Learned estimates of DFT results for real and hypothetical materials:

When BaAg₂Pb₂ in P2₁/m is calculated with ML-r²SCAN, the shear elastic modulus is 15.3 GPa. We ran ML-r²SCAN on La₂Cu₅Ge₃Sb₃As in P4mm and found that its shear elastic modulus is 35.5 GPa.